Machine-learning estimates, not calculations

formula & method & remark & work of separation [J/m^2] \\
\hline
Rh(100) (Fm$\bar{3}$m)/Zr$_{2}$Se(100) (Pnnm) interface & estimated r2SCAN+rVV10 & - & 3.92 \\
Li$_{2}$Te(110) (Fm$\bar{3}$m)/LaTaO$_{4}$(100) (P2$_{1}$/c) interface & estimated r2SCAN+rVV10 & - & 0.75 \\
P-3m1 ZrSe2(0001) on C2/c Y2GeO5(20-1) & estimated r2SCAN+rVV10 & - & 0.52 \\
Cu$_{2}$WS$_{4}$(001) (I$\bar{4}$2m)/SiS$_{2}$(010) (Ibam) interface & estimated r2SCAN+rVV10 & - & 0.25 \\
ZrSi(111)/La(001) interface & estimated r2SCAN+rVV10 & this method has passed no lab check, and failed one on pairs that react & 2.25 \\
WO$_{2}$(100)/Sr(001) interface & estimated r2SCAN+rVV10 & this method has passed no lab check, and failed one on pairs that react & 1.59 \\
Ag$_{2}$F(01$\bar{1}$1) (P$\bar{3}$m1)/GaAs(110) (F$\bar{4}$3m) interface & estimated r2SCAN+rVV10 & this method failed a lab check: work of separation & 1.03 \\
ScPt$_{3}$(111) (Pm$\bar{3}$m)/Ta$_{2}$AlC(0001) (P6$_{3}$/mmc) interface & estimated r2SCAN+rVV10 & - & 5.19 \\
C2/m TaSb2(001) on I4/mcm Nb5Si3(110) & estimated r2SCAN+rVV10 & - & 3.67 \\
Fe$_{2}$B(001) (I4/mcm)/Rb$_{2}$TeCl$_{6}$(100) (Fm$\bar{3}$m) interface & estimated r2SCAN+rVV10 & this method failed a lab check: work of separation & 0.41 \\
PdTe$_{2}$(0001) (P$\bar{3}$m1)/AlP(111)A (F$\bar{4}$3m) interface & estimated r2SCAN+rVV10 & this method failed a lab check: work of separation & 0.61 \\
R-3m PtCoO2(0001) on Cmc21 K2S3(100) & estimated r2SCAN+rVV10 & this method failed a lab check: work of separation & 2.24 \\